Source of all values: a machine-learned model estimating the named method's output, not calculations or measurements. Some random noise has been added.

Within ML-predicted r2SCAN+rVV10, the interfacial work of separation (both surfaces relaxed, impurity retained by the one that binds it more strongly) for CaF2(111) covered first with carbon at 0.60 monolayer coverage and then with Ni(001) (remark: this method failed a lab check: a work of adhesion's change between two substrates) comes to about 0.5 J m-2.
ML-predicted r²SCAN predicts the work of adhesion (energy per area to part the interface into relaxed surfaces, leaving the impurity where the energy is lower) for an interface holding oxygen impurities at 1.4e15 cm⁻² between Sn(100) and ZrN(110) (remark: not checked against measurements) to be 0.75 J m-2.
Next is Ag(001) on CdF2(111) with an amount of oxygen equivalent to 0.17 ML between them (remark: not checked against measurements), where ML-predicted r²SCAN puts the work of separation (relaxed separated slabs minus the joined interface, per unit area, with the impurity on its preferred side) at about 0.6 J m-2.
Method: ML-predicted r²SCAN; property: relaxed separation energy per unit area; structure: the interface between Rh(001) and tetragonal zirconia-type HfO2(001) containing fluorine at a coverage of 0.89 ML (remark: not checked against measurements); value: 0.58 J m-2.
The entry for the Cu3Au(111)/rutile-type TiO2(110) interface with 1.0e15 hydrogen atoms per square centimetre (remark: this method failed a lab check: a work of adhesion's change between two substrates) records the ML-predicted r2SCAN+rVV10 separation energy per unit area (after relaxation, impurity kept on the side that minimizes the energy) as 0.9 J m-2.
